All values below are estimates from a machine-learned model of what the named method would give, not calculations or measurements. Some random noise has been added.

This section concerns the CuTe/Si (110) interface with an extra Nb atom between lattice sites (remark: an idealized interface), whose segregation energy (dopant energy at the best interface site minus that inside the semiconductor) in ML-estimated r2SCAN meta-GGA is -2.4 eV.
The work of separation for an overlayer of Co (0001) on N-terminated MoN (11-20) with Cl at 0.43 monolayer coverage at the buried interface (remark: this method has passed no lab check, and failed one on pairs that react), according to ML-estimated r2SCAN+rVV10, is 0.5 J/m2.
For the separation energy per unit area (after relaxation, impurity kept on the side that minimizes the energy) for the Na (110)/Ti-terminated Ti5Si3 (10-11) stack with 11.5 C atoms per square nanometre between the layers (remark: this method has passed no lab check, and failed one on pairs that react), the ML-estimated r2SCAN+rVV10 value is 1.4 J/m2.
What does ML-estimated r2SCAN meta-GGA give for the segregation energy per atom (most stable interface position minus a position inside the semiconductor) of Cl at an interstitial site where WGe2 (MoSi2 type) meets Si (100) (remark: an idealized interface)? -3.80 eV.
With exchange and correlation described by ML-estimated r2SCAN+rVV10, the work of separation (relaxed separated slabs minus the joined interface, per unit area, with the impurity on its preferred side) for Sn (100) bonded to Ti-terminated Ti2GaC (0001) with 0.80 ML of H in between (remark: this method has passed no lab check, and failed one on pairs that react) is 1.67 J/m2.
With the ML-estimated HSE06 hybrid DFT functional, the E_bind (positive means attraction) for neutral pair from neutral constituents for the Sb_Si–Zn_Si center in zinc blende GeSi (an ordered alloy) works out to 1.50 eV.
Next is Mg (0001) in contact with V-terminated V3Si (001) across an interface containing a sheet density of 2.8e14 O atoms per cm² (remark: not checked against measurements), where ML-estimated r2SCAN meta-GGA puts the relaxed work of separation at about 1.5 J/m2.
Question: For the complex formed by a Nb atom occupying a Ge lattice site and interstitial Cl in rutile germanium dioxide, what is the binding energy (positive if they attract) (between neutral defects) in ML-estimated HSE06 hybrid DFT? Answer: 2.9 eV.
In this work, the relaxed work of separation (impurity left on the energetically preferred surface) for Bi (0001) bonded to tungsten carbide-structured TaN (10-10) with Zr at a coverage of 1.50 ML in between (remark: this method has passed no lab check, and failed one on pairs that react) at the ML-estimated r2SCAN+rVV10 level is 2.43 J/m2.
